Surrogate-model predictions

ML-predicted HSE06 gives the B_Hf-La_Hf complex in o-HfO2 (Pca21) (remark: shallow levels aren't counted) a ε(+2/+1) measured down from the conduction band edge of 5.56 eV. ML-estimated HSE06 gives the Cl_C-Sb_C complex in 4H-SiC (remark: shallow levels aren't counted) a charge transition level (+4/+3) below the conduction band minimum of 1.82 eV. ML-estimated HSE06 gives B on Ga's site next to interstitial Mn in zinc-blende GaAs (remark: shallow levels aren't counted) a transition level below conduction band (+1/0) of 0.49 eV.